Surrogate-model predictions

crystal & symmetry & system & theory & remark & result \\
\hline
tetragonal SrTiO3 & I4/mcm & C on Sr's site next to Te on O's site & surrogate hybrid DFT (HSE06) & shallow levels aren't counted & trap level Et − Ev (8+/6+) 0.65 eV \\
quartz (SiO2) & P3_221, No. 154 & pair made of Si-site Re and F at an interstitial site & estimated hybrid DFT (HSE06) & shallow levels aren't counted & trap level Et − Ev (-/2-) 7.28 eV \\
ordered Hf0.5Zr0.5O2 & Pc, No. 7 & pair made of Hf-site Fe and O-site N, atomically ordered alloy & surrogate hybrid DFT (HSE06) & shallow levels aren't counted & trap level Et − Ev (0/-) 2.29 eV \\
diamond cubic Si & - & pair made of Cu at an interstitial site and vanadium at an interstitial site & ML-predicted hybrid DFT (HSE06) & shallow levels aren't counted & trap level Et − Ev (+/0) 0.69 eV \\
cubic Sc2O3 & Ia-3 & vacancy of Sc next to interstitial Co & ML-hybrid DFT (HSE06) & shallow levels aren't counted & trap level Et − Ev (0/-) 2.19 eV \\
α-Al2O3 & R-3c & Zr on Al's site next to interstitial Cu & ML-predicted hybrid DFT (HSE06) & shallow levels aren't counted & trap level Et − Ev (3+/2+) 2.16 eV \\
wurtzite ZnO & P6_3mc, No. 186 & pair made of O-site Si and vanadium at an interstitial site & ML-predicted hybrid DFT (HSE06) & shallow levels aren't counted & trap level Et − Ev (3+/2+) 1.39 eV \\
β-Si3N4 & - & pair made of Si-site B and Si-site Be & ML-predicted hybrid DFT (HSE06) & shallow levels aren't counted & trap level Et − Ev (0/-) 0.73 eV \\
ZB InP & - & pair made of In-site Nb and P-site Se & surrogate hybrid DFT (HSE06) & shallow levels aren't counted & trap level Et − Ev (3+/2+) 0.18 eV \\
monoclinic HfO2 & P21/c & As on O's site next to Y on Hf's site & ML-predicted hybrid DFT (HSE06) & shallow levels aren't counted & trap level Et − Ev (0/2-) 2.74 eV \\
zinc-blende GaSb & F-43m & Re on Ga's site next to interstitial Fe & ML-hybrid DFT (HSE06) & shallow levels aren't counted & trap level Et − Ev (+/0) 0.25 eV \\
2H-AlN & - & pair made of Al-site Be and Al-site Ta & ML-estimated hybrid DFT (HSE06) & shallow levels aren't counted & trap level Et − Ev (0/-) 4.91 eV \\
4H-SiC & - & pair made of a Si vacancy and K at an interstitial site & ML-predicted hybrid DFT (HSE06) & shallow levels aren't counted & trap level Et − Ev (0/-) 1.63 eV \\
InGaZnO4 & P2/m, No. 10 & pair made of Ga-site B and antisite In on the O sublattice, atomically ordered alloy & surrogate hybrid DFT (HSE06) & shallow levels aren't counted & trap level Et − Ev (3+/+) 1.92 eV \\
zinc-blende GaAs & F-43m & N on As's site next to interstitial C & ML-hybrid DFT (HSE06) & shallow levels aren't counted & trap level Et − Ev (0/-) 1.18 eV \\
HfSiO4 & I4_1/amd, No. 141 & pair made of Si-site B and O-site P & ML-estimated hybrid DFT (HSE06) & shallow levels aren't counted & trap level Et − Ev (-/2-) 3.98 eV \\